Throughout this document, values are a machine-learned model's estimates of what the named functional would produce, not calculations or measurements. Some random noise has been added.

Entry for an extra F atom between lattice sites sitting between the Nb3In film and the Si(111) surface (remark: an idealized interface): ML-predicted r2SCAN interface segregation energy (lowest-energy interface site minus semiconductor bulk site) = -1.3 eV.
This section concerns an extra F atom between lattice sites sitting between the Zr (hcp) film and the Ge(001) surface (remark: an idealized interface), whose interfacial dopant segregation energy in ML-predicted r2SCAN is -2.22 eV.
The ML-predicted r2SCAN functional places the bulk-to-interface segregation energy for an interstitial W atom at the interface between LaIr5 and Si(111) (remark: an idealized interface) at -1.77 eV.
For a system consisting of the TaB2/SiGe(110) heterointerface hosting substitutional Ga on the Si site (remark: an idealized interface), the ML-predicted r2SCAN solute segregation energy (energy with the dopant at its preferred interface site less that with it in the semiconductor) is about -0.36 eV.
When one Ti atom in an interstitial position at the boundary between Ge(111) and a film of ZrSi (remark: an idealized interface) is treated with ML-predicted r2SCAN, the segregation energy (energy change on moving the dopant from inside the semiconductor to its most stable interface site) is -3.0 eV.
As for a single Zr interstitial at the junction of IrO2 (rutile type) and Si(001) (remark: an idealized interface), the segregation energy (best interface site versus semiconductor bulk, negative values favour pile-up) with ML-predicted r2SCAN comes out at -2.1 eV.
When the Au (fcc)/Ge(001) heterointerface hosting the Zr_i defect (remark: an idealized interface) is treated with ML-predicted r2SCAN, the interface segregation energy (lowest-energy interface site minus semiconductor bulk site) is -3.4 eV.
Note that the ML-predicted r2SCAN segregation energy (best interface site versus semiconductor bulk, negative values favour pile-up) for N occupying one Si site at an interface site in the Re/SiGe(001) stack (remark: an idealized interface) is about -2.63 eV.
The ML-predicted r2SCAN number for the dopant segregation energy (positive if the dopant prefers the semiconductor interior to every interface site) of the Mo_i defect at the boundary between Ge(001) and a film of Pt5Ga3 (remark: an idealized interface) is about -1.5 eV.
The ML-predicted r2SCAN prediction for the interfacial dopant segregation energy of a-La0.6Sc0.4O1.5 on SiGe(001) with one F atom in an interstitial position at the interface (remark: an idealized interface; a learned potential made the glass) is -2.27 eV.
With ML-predicted r2SCAN, the solute segregation energy (energy with the dopant at its preferred interface site less that with it in the semiconductor) for interstitial Pd placed at the a-In0.9P0.1O1.6-on-Si(001) interface (remark: an idealized interface; a learned potential made the glass) is -1.0 eV.
[ML-predicted r2SCAN] The segregation energy per atom (most stable interface position minus a position inside the semiconductor) for the Sb_Si substitutional defect at an interface site in the TaB2/Si(111) stack (remark: an idealized interface) is -0.61 eV.
In this work, the best-site segregation energy for S at a site normally held by Ge placed at the Sc5Si3-on-Ge(001) interface (remark: an idealized interface) at the ML-predicted r2SCAN level is about -4.1 eV.
